{"compound": "hexagonal BaTiSi3O9(0001)/tetragonal AgLaOS(102) stack", "method": "ML-r2SCAN+rVV10 with HSE06 band edges", "VBM of BaTiSi3O9 relative to AgLaOS [eV]": -2.27}
{"compound": "melt-quenched amorphous Te50Se35Ge15", "method": "ML-r2SCAN+D3", "remark": "a learned potential made the glass", "energy of formation per atom [eV atom⁻¹]": 0.01}
{"compound": "(01-1)-oriented C11H18N6 surface", "space_group": "No. 2", "method": "ML-DFT-r2SCAN", "ionisation energy [eV]": 5.16}
{"compound": "interface between Au3Ta and amorphous SiO2", "method": "ML-DFT-r2SCAN", "remark": "a learned potential made the glass", "unrelaxed work of adhesion [J/m²]": 0.12}
{"compound": "ScZr6N8", "space_group": "Fm-3m", "method": "ML-DFT-r2SCAN", "bulk modulus [GPa]": 236}
{"compound": "(01-15)-oriented Sn3B4O surface", "space_group": "No. 166", "method": "ML-DFT-r2SCAN", "surface energy γ [J/m²]": 0.73}
{"compound": "amorphous Si4Se62Al34", "method": "ML-r2SCAN+rVV10", "remark": "a learned potential made the glass", "ΔE_form [eV atom⁻¹]": -0.71}
{"compound": "NdMoN3", "space_group": "No. 33", "method": "ML-r2SCANh", "low-frequency dielectric constant": 51.3}
{"compound": "interface between Ba3Ta and amorphous Al2O3", "method": "ML-DFT-r2SCAN", "remark": "a learned potential made the glass", "unrelaxed work of adhesion [J/m²]": 2.45}
{"compound": "Zn2Pb3O8", "space_group": "C2/m", "method": "ML-r2SCAN, quasi-harmonic to first order", "mean linear thermal expansion coefficient at 300 K from r2SCAN [ppm/K]": 7.1}
{"compound": "ZrRh4Zn3", "space_group": "P4/mmm", "method": "ML-DFT-r2SCAN", "intraband plasma frequency [eV]": 4.46}
{"compound": "NiMn2Zn", "space_group": "No. 119", "method": "ML-DFT-r2SCAN", "estimated E_gap [eV]": 0.00}
{"compound": "tetragonal BaO2(001)/cubic Y2O3(110) stack", "method": "ML-r2SCAN+rVV10 with HSE06 band edges", "VBM of BaO2 relative to Y2O3 [eV]": 0.68}
{"compound": "amorphous As18Si5Te22Se55", "method": "ML-r2SCAN+rVV10", "remark": "a learned potential made the glass", "ΔE_form [eV atom⁻¹]": -0.04}
{"compound": "InHfSnS3", "space_group": "Cmcm", "method": "ML-r2SCAN+rVV10", "shear modulus G [GPa]": 20.1}
{"compound": "amorphous Ge52S39Te9", "method": "ML-r2SCAN+D3", "remark": "a learned potential made the glass", "energy of formation per atom [eV atom⁻¹]": -0.10}